Estimated by a model fitted to DFT

beta-Ga2O3 (space group C2/m), Ga on O's site next to interstitial K | ML-estimated HSE06 | binding energy for (Ga_O–K_i)^× formed from Ga_O′ + K_i^• (> 0 is attractive) 0.68 eV
alpha-SnO (space group P4/nmm), Cl on O's site next to Fe on Sn's site | estimated HSE06 | binding energy for neutral pair from neutral constituents (> 0 is attractive) 0.14 eV
ordered Hf0.5Zr0.5O2 (space group Pc), pair made of an arsenic atom occupying a zirconium lattice site and a rhenium atom occupying a zirconium lattice site, an ordered alloy | estimated HSE06 | binding energy for (As_Zr–Re_Zr)^••• formed from As_Zr^• + Re_Zr^•• (> 0 is attractive) 0.11 eV
AsB (space group F-43m), diffusion of interstitial tantalum, zinc-blende, -1 charge state | ML-predicted r2SCAN | migration barrier 2.51 eV
gallium nitride (GaN), pair made of a germanium atom occupying a gallium lattice site and a titanium atom occupying a gallium lattice site | estimated HSE06 (remark: shallow levels aren't counted) | E_CBM - E(2+/1+) 0.83 eV
cadmium telluride (CdTe), diffusion of the Y_Cd-V_Cd complex, -1 charge state | ML-r2SCAN | migration barrier 1.28 eV
4H-CSi, pair made of a magnesium atom occupying a silicon lattice site and antisite silicon on the carbon sublattice | surrogate HSE06 (remark: shallow levels aren't counted) | E(1-/2-) - E_VBM 2.17 eV
beryllium oxide (BeO) (space group P63mc), diffusion of interstitial germanium, wurtzite, +2 charge state | ML-predicted HSE06 | migration barrier 1.4 eV
α-quartz SiO2 (space group P3221), Fe on Si's site next to interstitial Be | ML-HSE06 | binding energy for neutral pair from neutral constituents (> 0 is attractive) 4 eV
gallium antimonide (GaSb), pair made of a beryllium atom occupying a gallium lattice site and interstitial fluorine | estimated HSE06 | binding energy for neutral pair from neutral constituents (> 0 is attractive) 0.67 eV
aluminum nitride (AlN), pair made of a sulfur atom occupying a nitrogen lattice site and a selenium atom occupying a nitrogen lattice site | ML-estimated HSE06 (remark: shallow levels aren't counted) | donor ionization energy (1+/0) 0.52 eV
gallium phosphide (GaP), diffusion of the N_P-V_P complex, -1 charge state | ML-estimated r2SCAN | migration barrier 2.67 eV
zinc sulfide (ZnS) (space group F-43m), diffusion of interstitial aluminum, zinc-blende, +3 charge state | surrogate r2SCAN | migration barrier 1.32 eV
2H-S2W (space group P63/mmc), pair made of a zinc atom occupying a tungsten lattice site and a sulfur vacancy | ML-predicted HSE06 | binding energy for (Zn_W–V_S)′ formed from Zn_W′ + V_S^× (> 0 is attractive) 1.05 eV
cassiterite (O2Sn), pair made of a calcium atom occupying a tin lattice site and a gallium atom occupying a tin lattice site | estimated HSE06 | binding energy for neutral pair from neutral constituents (> 0 is attractive) 1.13 eV
wurtzite ZnO (space group P63mc), Zr on Zn's site next to interstitial Cr | surrogate HSE06 (remark: shallow levels aren't counted) | E(3+/2+) - E_VBM 1.17 eV